formula	symmetry	functional	remark	predicted least direct gap [eV]
Ho2PoS2	Immm	ML-HSE06+D3	4f levels left out	2.47
CsBaGdWO6	F-43m	ML-r²SCAN	-	2.87
HfTe4Cl6	P-1	ML-HSE	-	1.52
Rb3GaS3	P2_1/c	ML-r2SCAN+rVV10	-	3.25